Machine-learning estimates, not calculations

- bixbyite In2O3, F at an O site paired with P at an In site: surrogate HSE06 Fermi-level-dependent binding energy at the host's own trapped hole's level -0.06 eV
- β-Ga2O3, C on Ga's site next to Ca on Ga's site: ML-HSE06 binding energy (positive if they attract) (Fermi level at the conduction band's bottom) 1.01 eV
- germanium, F interstitial beside Ta substituting for Ge: surrogate HSE06 neutral complex dissociation energy 1.45 eV
- cubic Y2O3 in Ia-3, complex of Lu substituting for Y and interstitial N at nearest-neighbour separation: ML-HSE06 (remark: shallow levels aren't counted) ε(0/-1) above the valence band maximum 2.63 eV
- rutile SnO2, Cl on O's site next to Cu on Sn's site: ML-predicted HSE06 E_B (neutral) 3.84 eV
- zircon, ZrSiO4, Ca on Si's site next to Zn on Zr's site: ML-predicted HSE06 complex binding energy for total charge +1 1.8 eV
- monoclinic HfO2, complex of an As_O substitution and an extra, interstitial lithium atom: ML-HSE06 pair binding energy at total charge +4 -0.2 eV
- SiGe in F-43m, interstitial carbon diffusion, ordered zinc-blende, charge -2: ML-estimated HSE06 long-range migration barrier 1.02 eV